Machine-learning estimates, not calculations

I4/mmm Na4OI2 (001)/I4/mmm Ba3In2O6 (001) by ML-estimated r2SCAN+rVV10 → work of separation 0.3 J/m²
Al(001) on SrHfO3(001) (orthorhombic perovskite structure) by ML-estimated r2SCAN+rVV10 (remark: this method failed a lab check: a work of adhesion's change between two substrates) → work of separation 1.4 J/m²
strontium (001)/BaO-terminated cubic perovskite-type barium titanate (001) stack by ML-estimated r2SCAN+rVV10 (remark: this method failed a lab check: a work of adhesion's change between two substrates) → work of separation 0.4 J/m²
P312 SrGeTeO6 (11-20)/Pnnm ruthenium diarsenide (010) by ML-estimated r2SCAN+rVV10 → work of separation 1.7 J/m²
P6/mmm YGa2 (0001)/Cmcm Fe3Al2Si4 (001) by ML-estimated r2SCAN+rVV10 → work of separation 2.9 J/m²
Pm-3m TiIr3 (111)/R-3m bismuth selenide (0001) by ML-estimated r2SCAN+rVV10 (remark: this method failed a lab check: work of separation) → work of separation 1.8 J/m²
P63/mmc molybdenum disulfide (0001)/P4/nmm SrTiN2 (001) by ML-estimated r2SCAN+rVV10 → work of separation 0.6 J/m²
Pnma dicobalt silicide (001)/P63/mcm Mn5Ge3 (10-10) by ML-estimated r2SCAN+rVV10 → work of separation 3.1 J/m²